A fitted model's guesses for possibly hypothetical materials

tetragonal Ta$_{2}$B (101)/tetragonal Ba$_{2}$CaWO$_{6}$ (101) contact
functional: ML-r2SCAN+rVV10 with HSE06 band edges
remark: this method failed a lab check
electron barrier: 0.30 eV

fcc Au (100)/trirutile ZnSb$_{2}$O$_{6}$ (100) contact
functional: ML-r2SCAN+rVV10 with HSE06 band edges
remark: this method failed a lab check
electron barrier: -0.14 eV